These calculated values have been blurred a little, so none is exact.

Modelling V_P-mediated N_P diffusion in indium(III) phosphide (InP) (+1 charge state) with approximate r²SCAN, one finds that the highest saddle-point energy for solute jumps is 2.61 eV.
For V_Mg-mediated Sc_Mg diffusion in magnesia (MgO) (-1 charge state), we find the approximate HSE highest saddle-point energy for solute jumps to be 2.96 eV.
In the approximate r²SCAN description of V_Zr-mediated Mo_Zr diffusion in zirconium mononitride (ZrN) (No. 225, rock-salt) (remark: The lowest form has the vacancy as far from the guest as the definition allows, so they may repel, and be kept together only by the definition), the highest saddle-point energy for solute jumps is 4.49 eV.
Next is V_Ag-mediated Mg_Ag diffusion in elemental silver (Ag), where approximate r²SCAN puts the highest saddle-point energy for solute jumps at 0.76 eV.
Note on Si migration by the vacancy mechanism in HfO2 (P21/c, monoclinic, on Hf's site, paired with a vacancy of Hf, charge -4): highest saddle-point energy for solute jumps with approximate r²SCAN is about 4.03 eV.
Within approximate r²SCAN, the highest saddle-point energy for solute jumps for V_Rh-mediated Ag_Rh diffusion in metallic rhodium (Rh) comes to about 1.16 eV.
As for V_O-mediated Cl_O diffusion in magnesia (MgO) (+1 charge state) (remark: At the highest saddle the closed shell isn't the lowest electronic state), the highest saddle-point energy for solute jumps with approximate r²SCAN comes out at about 4.8 eV.
Within the approximate r²SCAN approximation, the highest saddle-point energy for solute jumps for V_Ta-mediated Mn_Ta diffusion in tantalum mononitride (TaN) (No. 187, WC-type) takes the value about 1.38 eV.
Checked the approximate HSE highest saddle-point energy for solute jumps for V_Ga-mediated Ge_Ga diffusion in gallium(III) nitride (GaN) (-2 charge state) and got 2.78 eV.
Using approximate HSE, we find that the highest saddle-point energy for solute jumps for V_N-mediated C_N diffusion in aluminum nitride (AlN) (+2 charge state) is about 2.23 eV.
In the case of V_Y-mediated Si_Y diffusion in yttrium(III) oxide (Y2O3) (No. 206, bixbyite, -2 charge state), the highest saddle-point energy for solute jumps from approximate r²SCAN is 2.3 eV.
For the highest saddle-point energy for solute jumps for V_Ga-mediated Sn_Ga diffusion in gallia (Ga2O3) (No. 12, β-phase, -2 charge state) (remark: r2SCAN's barrier changed by -0.33 eV from the smaller supercell to the larger, so it may not be converged in the cell's size), the approximate HSE value is 3.1 eV.
